ML estimates for materials that may not exist (not calculations).

Li₂Pt₃Rh₂ [Ibam] by ML-r2SCAN -> predicted energy gap 0.00 eV
interface between crystalline Nb₃MoC₄ and amorphous HfSiO₄, interfacial oxygen 2 nm⁻² by ML-r2SCAN (remark: a learned potential made the glass) -> unrelaxed W_sep 1.79 J/m²
Pbam Bi2Al4O9(010) on Cmcm Ta3N5(023) by ML-r2SCAN+rVV10 (remark: this method failed a lab check) -> W_sep 0.92 J/m²
HgGeSe₂ [P4₂/ncm], (211) facet by ML-r2SCAN+rVV10 -> work function φ 4.86 eV